Machine-learning estimates, not calculations

{"formula": "α-quartz SiO2", "sg": "P3221", "case": "Ba on Si's site next to interstitial H", "xc": "ML-predicted HSE06 hybrid DFT", "binding energy Eb (energy cost of separating the pair) for Ba_Si′′ + H_i^{•} → (Ba_Si–H_i)′ [eV]": 3.94}
{"formula": "4H-SiC", "case": "defect pair of Cu at an interstitial site and a H dopant on a C site", "xc": "ML-estimated HSE06 hybrid DFT", "binding energy Eb (energy cost of separating the pair) for neutral defects [eV]": 3.54}
{"formula": "β-Si3N4", "sg": "P63/m", "case": "I on N's site next to interstitial Si", "xc": "surrogate HSE06 hybrid DFT", "binding energy Eb (energy cost of separating the pair) for I_N^{×} + Si_i′′ → (I_N–Si_i)′′ [eV]": 1.53}
{"formula": "c-Si", "case": "defect pair of interstitial Si and Na at an interstitial site", "xc": "ML-predicted HSE06 hybrid DFT", "binding energy Eb (energy cost of separating the pair) for Na_i^{•} + Si_i^{••} → (Na_i–Si_i)^{•••} [eV]": -0.43}